Machine-learning estimates, not calculations

film of LaGa2(0001) on TiTe2(0001) by surrogate r²SCAN+rVV10 => work of separation per unit area 1.74 J m-2
film of Tm2O2S(0001) on MoO3(100) by surrogate r²SCAN+rVV10 => work of separation per unit area 0.36 J m-2
P-3m1 ZrTe2(0001) on Pnnm Pd2B(010) by surrogate r²SCAN+rVV10 => work of separation per unit area 1.06 J m-2
film of ZrSi(001) on Nb5Ge3(101) by surrogate r²SCAN+rVV10 => work of separation per unit area 4.13 J m-2
film of ZrIr3(100) on PtGe2(110) by surrogate r²SCAN+rVV10 => work of separation per unit area 3.88 J m-2
film of ScPt3(100) on BaZnOS(010) by surrogate r²SCAN+rVV10 (remark: this method failed a lab check: work of separation) => work of separation per unit area 1.42 J m-2
film of Ca2V2O7(001) on LaOF(100) by surrogate r²SCAN+rVV10 => work of separation per unit area 0.92 J m-2
F-43m NbRuSb(100) on P-3m1 HfS2(0001) by surrogate r²SCAN+rVV10 => work of separation per unit area 1.09 J m-2
film of CoGe(001) on Ta3S2(010) by surrogate r²SCAN+rVV10 => work of separation per unit area 1.4 J m-2
Co(0001) on top of Ta2C(01−11) by surrogate r²SCAN+rVV10 (remark: this method has passed no lab check, and failed one on pairs that react) => interface separation energy 4.11 J m-2
film of CaCN2(01-12) on SnWO4(010) by surrogate r²SCAN+rVV10 => work of separation per unit area 0.29 J m-2
film of Ti5Si3(0001) on Nb(110) by surrogate r²SCAN+rVV10 => work of separation per unit area 4.02 J m-2
film of Mo3Si(100) on Rb2PtCl6(100) by surrogate r²SCAN+rVV10 (remark: this method failed a lab check: work of separation) => work of separation per unit area 0.66 J m-2
film of Rh2P(100) on CuS2(110) by surrogate r²SCAN+rVV10 => work of separation per unit area 3.52 J m-2
film of Sr3SnO(100) on Ca4Sb2O(001) by surrogate r²SCAN+rVV10 (remark: this method failed a lab check: work of separation) => work of separation per unit area 0.71 J m-2
Fm-3m TbAs(100) on Pnma NiGe(011) by surrogate r²SCAN+rVV10 => work of separation per unit area 1.33 J m-2
film of LaMg3(110) on WN(0001) by surrogate r²SCAN+rVV10 => work of separation per unit area 4.48 J m-2
film of Cs2SnCl6(100) on cubic C(100) by surrogate r²SCAN+rVV10 => work of separation per unit area 0.17 J m-2
film of NbSe2(0001) on V3Sb(111) by surrogate r²SCAN+rVV10 => work of separation per unit area 2.35 J m-2
film of TiSi2(111) (Fddd) on TaTe4(100) by surrogate r²SCAN+rVV10 => work of separation per unit area 0.61 J m-2
film of Ag2SO4(001) on InN(10-10) by surrogate r²SCAN+rVV10 => work of separation per unit area 1.27 J m-2
film of Mo2B(211) on Nb(110) by surrogate r²SCAN+rVV10 => work of separation per unit area 5.35 J m-2
film of CaS(100) on BaZnOS(010) by surrogate r²SCAN+rVV10 => work of separation per unit area 0.51 J m-2
Fm-3m CaF2(111) on Fm-3m Xe(111) by surrogate r²SCAN+rVV10 => work of separation per unit area 0.15 J m-2